Estimates for ideal, clean interfaces

a P63/mmc Tl(0001)/P-3m1 La2O2Se(0001) stack was studied in ML-predicted r²SCAN+rVV10 (remark: this method failed a lab check: work of separation), where its separation work equals 0.48 J/m2.

a Pnnm NiSb2(010)/F-43m ZrCoBi(110) stack was studied in ML-predicted r²SCAN+rVV10 (remark: this method failed a lab check: work of separation), where its separation work equals 1.56 J/m2.